A fitted model's guesses for possibly hypothetical materials (not calculations):

With ML-DFT-r2SCAN, we obtain for tetragonal Li5MgAlV5Si4 [P4mm] a logarithmic derivative of the magnetic moment with respect to volume of 3.14.
With ML-DFT-r2SCAN, we obtain for cubic Hf2TaCo8P2Os3 [F-43m] a logarithmic derivative of the magnetic moment with respect to volume of 1.86.
Calculations on LaTb3Be6IrPt7 [P3m1] with ML-DFT-r2SCAN (remark: 4f moments left out) yield a logarithmic derivative of the magnetic moment with respect to volume of 1.76.
Calculations on trigonal Co-Zn-Ir compound Co2ZnIr2 [P-3m1] with ML-DFT-r2SCAN yield a logarithmic derivative of the magnetic moment with respect to volume of 0.74.
With ML-DFT-r2SCAN, we obtain for tetragonal Th-Zr-Mn compound ThZr2Mn [I4/mmm] a logarithmic derivative of the magnetic moment with respect to volume of 0.87.
Calculations on monoclinic strontium silver chromium oxide SrAgCr2O8 [C2/c] with ML-DFT-r2SCAN yield a logarithmic derivative of the magnetic moment with respect to volume of 0.01.
Calculations on trigonal Tl-Mo-Au compound TlMo6Au17 [P-3m1] with ML-r²SCAN+U yield a logarithmic derivative of the magnetic moment with respect to volume of 3.13.
Calculations on tetragonal Ag2CuSiS4 [I-4] with ML-DFT-r2SCAN yield a logarithmic derivative of the magnetic moment with respect to volume of 1.91.